# Surrogate-model predictions for materials that may not exist (not simulated directly)

ML-DFT-HSE06 predicts that amorphous yttrium silicon tantalum aluminum oxide (Si/(Y+Si+Ta+Al) = 0.3, Ta/(Y+Si+Ta+Al) = 0.22, Al/(Y+Si+Ta+Al) = 0.11) (remark: a learned potential made the glass) has a predicted E$_g$ including tail states of 5.23 eV.
ML-DFT-HSE06 predicts that amorphous Si70Y30 oxynitride with 22% N (remark: a learned potential made the glass) has a predicted E$_g$ including tail states of 4.73 eV.
ML-DFT-HSE06 predicts that a-S-As-Ge (12 at.% As and 7 at.% Ge, balance S) (remark: a learned potential made the glass) has a predicted bandgap without tail states of 3.04 eV.
ML-DFT-r2SCAN gives amorphous magnesium tantalum silicon oxide (Ta/(Mg+Ta+Si) = 0.24, Si/(Mg+Ta+Si) = 0.15) (remark: a learned potential made the glass) a predicted E$_g$ including tail states of 4.02 eV.
ML-r²SCAN+D3 predicts that a-S-As (24 at.% As, balance S) (remark: a learned potential made the glass) has a predicted bandgap without tail states of 2.19 eV.
ML-DFT-r2SCAN gives a-SiTaON (31.3 at.% Si, 5.1 at.% Ta, 40.1 at.% O and 23.5 at.% N) (remark: a learned potential made the glass) a predicted E$_g$ including tail states of 2.37 eV.
ML-r²SCAN+D3 gives a-Se-As-Si (34 at.% As and 11 at.% Si, balance Se) (remark: a learned potential made the glass) a predicted bandgap without tail states of 1.86 eV.
ML-DFT-r2SCAN predicts that amorphous germanium aluminum yttrium oxide (Al/(Ge+Al+Y) = 0.28, Y/(Ge+Al+Y) = 0.15) (remark: a learned potential made the glass) has a predicted E$_g$ including tail states of 3.78 eV.
ML-DFT-HSE06 predicts that amorphous Ga30Se10Ge4S56 (remark: a learned potential made the glass) has a predicted bandgap without tail states of 2.77 eV.
ML-DFT-r2SCAN gives amorphous tantalum silicon oxide (Si/(Ta+Si) = 0.3) (remark: a learned potential made the glass) a predicted E$_g$ including tail states of 3.80 eV.
ML-r²SCAN+D3 gives a-S-Te-Si (23 at.% Te and 9 at.% Si, balance S) (remark: a learned potential made the glass) a predicted bandgap without tail states of 1.60 eV.
ML-r²SCAN+D3 predicts that amorphous Si19Sb6Te67Se8 (remark: a learned potential made the glass) has a predicted bandgap without tail states of 1.18 eV.
ML-DFT-r2SCAN predicts that a-SiAlTiON (26 at.% Si, 8.8 at.% Al, 1.8 at.% Ti, 52.6 at.% O and 10.8 at.% N) (remark: a learned potential made the glass) has a predicted E$_g$ including tail states of 2.60 eV.
ML-r²SCAN+D3 predicts that a-S-Ge-Sb (11 at.% Ge and 10 at.% Sb, balance S) (remark: a learned potential made the glass) has a predicted bandgap without tail states of 2.02 eV.
ML-DFT-HSE06 predicts that amorphous As9Ge9Sb8Te74 (remark: a learned potential made the glass) has a predicted bandgap without tail states of 1.20 eV.
ML-DFT-r2SCAN predicts that a-AlSiSrON (18 at.% Al, 15.3 at.% Si, 5.9 at.% Sr, 55.3 at.% O and 5.5 at.% N) (remark: a learned potential made the glass) has a predicted E$_g$ including tail states of 3.72 eV.
ML-DFT-r2SCAN gives amorphous Si58La31Ta11 oxide (remark: a learned potential made the glass) a predicted E$_g$ including tail states of 4.33 eV.
ML-DFT-HSE06 gives a-SiLaSrON (23.1 at.% Si, 12.7 at.% La, 2.7 at.% Sr, 48.6 at.% O and 12.9 at.% N) (remark: a learned potential made the glass) a predicted E$_g$ including tail states of 4.53 eV.
ML-DFT-r2SCAN gives amorphous Sr53Mg39Ti8 oxide (remark: a learned potential made the glass) a predicted E$_g$ including tail states of 3.22 eV.
ML-DFT-r2SCAN gives amorphous Zn74Sr22Al4 oxide (remark: a learned potential made the glass) a predicted E$_g$ including tail states of 2.63 eV.
ML-r²SCAN+D3 gives a-Te-As-Si (27 at.% As and 13 at.% Si, balance Te) (remark: a learned potential made the glass) a predicted bandgap without tail states of 1.12 eV.
ML-DFT-r2SCAN gives a-AlSiLaON (18 at.% Al, 17.6 at.% Si, 4.4 at.% La, 42 at.% O and 18 at.% N) (remark: a learned potential made the glass) a predicted E$_g$ including tail states of 3.25 eV.
ML-DFT-HSE06 predicts that amorphous Se52Sc32Sr16 oxynitride with 22% N (remark: a learned potential made the glass) has a predicted E$_g$ including tail states of 3.78 eV.
ML-r²SCAN+D3 gives a-Te-Ge-As (26 at.% Ge and 5 at.% As, balance Te) (remark: a learned potential made the glass) a predicted bandgap without tail states of 0.92 eV.
ML-DFT-r2SCAN predicts that amorphous aluminum lanthanum silicon tantalum oxide (La/(Al+La+Si+Ta) = 0.31, Si/(Al+La+Si+Ta) = 0.17, Ta/(Al+La+Si+Ta) = 0.07) (remark: a learned potential made the glass) has a predicted E$_g$ including tail states of 4.29 eV.
ML-r²SCAN+D3 gives a-S-As-Te-Si (31 at.% As, 14 at.% Te and 8 at.% Si, balance S) (remark: a learned potential made the glass) a predicted bandgap without tail states of 1.76 eV.
ML-DFT-r2SCAN gives amorphous silicon lanthanum yttrium oxide (La/(Si+La+Y) = 0.32, Y/(Si+La+Y) = 0.24) (remark: a learned potential made the glass) a predicted E$_g$ including tail states of 4.53 eV.
ML-DFT-HSE06 predicts that a-Ge-Sb-Si-S (16 at.% Sb, 5 at.% Si and 3 at.% S, balance Ge) (remark: a learned potential made the glass) has a predicted bandgap without tail states of 1.42 eV.
ML-DFT-r2SCAN predicts that amorphous lanthanum aluminum silicon oxide (Al/(La+Al+Si) = 0.34, Si/(La+Al+Si) = 0.32) (remark: a learned potential made the glass) has a predicted E$_g$ including tail states of 4.38 eV.
ML-DFT-HSE06 predicts that amorphous aluminum yttrium silicon oxide (Y/(Al+Y+Si) = 0.36, Si/(Al+Y+Si) = 0.19) (remark: a learned potential made the glass) has a predicted E$_g$ including tail states of 5.44 eV.
ML-DFT-HSE06 gives a-LaSiYON (19 at.% La, 17 at.% Si, 4.5 at.% Y, 39.9 at.% O and 19.6 at.% N) (remark: a learned potential made the glass) a predicted E$_g$ including tail states of 4.00 eV.
ML-DFT-r2SCAN gives amorphous silicon titanium lanthanum oxide (Ti/(Si+Ti+La) = 0.19, La/(Si+Ti+La) = 0.12) (remark: a learned potential made the glass) a predicted E$_g$ including tail states of 3.42 eV.